the ScIr/SiGe(110) interface was studied in ML-r2SCAN with HSE06 band edges (remark: this method failed a lab check), where its electron barrier equals 0.5 eV. Within ML-GGA-PBEsol, Ru2AlGe5 in P4/mmm is found to have a resistivity at 300 K of 45 μΩ cm. the Sn(100)/ML GaTe contact was studied in ML-r2SCAN+rVV10, where its unrelaxed work of separation equals 0.3 J/m². K2NaAlO3 in C2/m was studied in ML-r²SCAN, where its shear modulus equals 26 GPa. Within ML-r²SCAN, a dilute Zn solute in Nb in Im-3m is found to have a heat of solution from its element of -0.1 eV. Within ML-r2SCAN+rVV10, Nb4P2S21 in C2 is found to have a mean electron mass of 4 electron masses. Al0.75Ga0.25As/In0.0625Al0.1875Ga0.75P on GaAs(001) was studied in ML-HSE06 + SOC (remark: this method failed a lab check), where its hole barrier from the first layer into the second equals 0.0 eV. Within ML-r2SCAN+rVV10 on a learned potential's paths, interstitial indium (In_i) diffusion in InMn5Cl11 (indium manganese chloride) in C2/m (ion charge: 1, path: the easiest) is found to have a migration barrier of 0.5 eV. the PdSn3/AlN(000-1) interface was studied in ML-r2SCAN with HSE06 band edges (remark: this method failed a lab check), where its electron barrier equals 3.1 eV. Pmmn TaNi3(001) on P2/c ScNbO4(010) was studied in ML-r2SCAN+rVV10 with HSE06 band edges (remark: this method failed a lab check), where its electron barrier equals 1.1 eV. amorphous Co89Ta7Ni4 was studied in ML-r²SCAN (remark: a learned potential made the glass; the modulus is about 15% above a fully relaxed glass's), where its Young's modulus equals 164 GPa. Within ML-r²SCAN, the Pd-Al-Sn compound Pd5AlSn in P4/mmm is found to have a plasma frequency of 5.2 eV. BL MnS2 was studied in ML-r2SCAN+rVV10 (remark: this method failed a lab check), where its work of separation equals 0.30 J/m². Within ML-r2SCAN+rVV10, ZrO2-PbO-HfO2 glass (molar ratio 48:38:14) (remark: a learned potential made the glass) is found to have a Young's modulus of 71 GPa. SrSbO(BO3) in Pnma was studied in ML-HSE, where its electronic permittivity equals 3.3. Within ML-HSE, a (11-2) slab of Li3LaAt6 in C2/m (from the bulk band edges) is found to have an ionization potential of 6.3 eV. amorphous Si44Al32Ta24 oxide was studied in ML-HSE (remark: a learned potential made the glass), where its predicted gap with tail states equals 5.0 eV. Within ML-r2SCAN with hybrid band edges, amorphous Si1O1.71N0.19 on InAs (remark: a learned potential made the glass; this method failed a lab check) is found to have an electron barrier of 4.9 eV. Within ML-r2SCAN+rVV10 with HSE06 band edges, Fm-3m LaP(100) on Pm-3m ScF3(100) is found to have a valence offset (film less substrate) of 6.7 eV. C11H19ClPSnOSi in P-1 was studied in ML-r2SCAN+rVV10, where its mean electron mass equals 4 electron masses. Within ML-r2SCAN+rVV10 with HSE06 band edges, W(110) bonded to Ga2O3(0001) (corundum type) is found to have an electron barrier of 1.2 eV. Within ML-r²SCAN, paired Ni-on-Sc and Sc-on-Ni antisites in Sc-Ni compound ScNi in Pm-3m (charge: 0) is found to have an energy to exchange two nearby atoms of 2.9 eV. Within ML-HSE, YThBe2SiAsO2 in P4mm is found to have an energy of formation of -1.9 eV per atom. Within ML-GGA-PBEsol, the Fe-W-Co compound Fe2WCo in Fm-3m is found to have a shear modulus of 116 GPa.